| crystal | symmetry | system | method | activation barrier for hopping [eV] |
|---|---|---|---|---|
| Bi₂FePdO₆ | Pm | palladium vacancy hopping, ion charge: 2, path: the easiest | ML-r²SCAN+U on a learned potential's paths | 2.2 |
| NiTa2O6 | Cc | Ni migration by the interstitial mechanism, charge: 3, path: the easiest | ML-r²SCAN+U on a learned potential's paths | 1.9 |
| AlInSeS | P3m1 | S migration by the interstitial mechanism, path: the easiest | ML-r²SCAN on a learned potential's paths | 0.7 |
| Ba₃Sc₂O₅Se | P4/mmm | oxygen vacancy hopping, ion charge: -2, path: the easiest | ML-HSE06 on a learned potential's paths | 0.6 |
| BaInBSe₄ | C2/m | barium vacancy hopping, ion charge: 2, path: the easiest | ML-r²SCAN+rVV10 on a learned potential's paths | 0.9 |
| Sr₅Ta₄O₁₅ | P-3c1 | strontium vacancy hopping, ion charge: 2, path: the easiest | ML-r²SCAN on a learned potential's paths | 0.7 |
| Ba₅Si₂B₆As₇ | R3 | Baᵢ diffusion, ion charge: 2, path: the easiest | ML-HSE06 on a learned potential's paths | 0.8 |
| CuBeGePN₄ | I-4 | nitrogen vacancy hopping, ion charge: -3, path: the easiest | ML-HSE06 on a learned potential's paths | 1.8 |
| Ti2RuO7 | Cm | O migration by the interstitial mechanism, path: the easiest | ML-r²SCAN+rVV10 on a learned potential's paths | 0.9 |
| Mn₂V₂O₇ | C2/c | manganese vacancy hopping, ion charge: 2, path: the easiest | ML-HSE06 on a learned potential's paths | 0.9 |
| SrHfO₃ | R3c | oxygen vacancy hopping, ion charge: -2, path: the easiest | ML-HSE06 on a learned potential's paths | 0.5 |
| ordered HgTe₀.₂₅Se₀.₇₅ | R3m | mercury vacancy hopping, ion charge: 2, path: the easiest | ML-HSE06 on a learned potential's paths | 0.8 |
| BaHfWO₆ | P-31c | Baᵢ diffusion, ion charge: 2, path: the easiest | ML-HSE06 on a learned potential's paths | 0.7 |
| BaTa₂O₆ | C222₁ | barium vacancy hopping, ion charge: 2, path: the easiest | ML-HSE06 on a learned potential's paths | 2.1 |
| Cu2CdSnS4 | I-42m | Cu migration by the interstitial mechanism, charge: 1, path: the easiest | ML-HSE06 on a learned potential's paths | 0.2 |
| Cr5Fe10Ge9 | P4/mmm | Cr migration by the vacancy mechanism, path: the easiest | ML-r²SCAN on a learned potential's paths | 1.6 |
| SrCa2CdS4 | Cmmm | S migration by the vacancy mechanism, charge: -2, path: the easiest | ML-HSE06 on a learned potential's paths | 1.3 |
| Mg2ZnTe3 | Cmc21 | Te migration by the interstitial mechanism, path: the easiest | ML-r²SCAN+rVV10 on a learned potential's paths | 0.3 |
| MgCd₂As₂ | I4₁/acd | Mgᵢ diffusion, ion charge: 3, path: the easiest | ML-r²SCAN on a learned potential's paths | 0.7 |
| MgCuSiSe4 | C2/m | Mg migration by the vacancy mechanism, charge: 2, path: the easiest | ML-r²SCAN on a learned potential's paths | 0.7 |
| HoCo₂Ta₂ | I4/mmm | Coᵢ diffusion, path: the easiest | ML-r²SCAN on a learned potential's paths | 0.8 |
| Zr₅Pb₂C₃ | R-3m | Cᵢ diffusion, path: the easiest | ML-r²SCAN on a learned potential's paths | 1.1 |
| LiSc₂Ag | F-43m | lithium vacancy hopping, path: the easiest | ML-r²SCAN on a learned potential's paths | 0.5 |
| Ag₃Zn₄In | Pmma | zinc vacancy hopping, path: the easiest | ML-r²SCAN on a learned potential's paths | 0.4 |
| CsTl₂NbO₄ | Pmn2₁ | Tlᵢ diffusion, ion charge: 2, path: the easiest | ML-HSE06 on a learned potential's paths | 0.2 |
| SrAuAs | P63/mmc | Sr migration by the vacancy mechanism, path: the easiest | ML-r²SCAN+rVV10 on a learned potential's paths | 1.9 |
| BiYS₃ | R3c | sulfur vacancy hopping, ion charge: -2, path: the easiest | ML-r²SCAN on a learned potential's paths | 0.6 |
| NdMoO4Cl | Pbam | O migration by the vacancy mechanism, charge: -2, path: the easiest | ML-HSE06 on a learned potential's paths | 0.6 |
| Mn₂CoGa | F-43m | cobalt vacancy hopping, path: the easiest | ML-r²SCAN on a learned potential's paths | 1.7 |
| Zr₂Ru | I4/mmm | zirconium vacancy hopping, path: the easiest | ML-r²SCAN on a learned potential's paths | 0.9 |
| CuPd₇ | Fm-3m | palladium vacancy hopping, path: the easiest | ML-r²SCAN on a learned potential's paths | 0.9 |
| TaNi7 | Im-3m | Ni migration by the vacancy mechanism, path: the easiest | ML-r²SCAN on a learned potential's paths | 1.0 |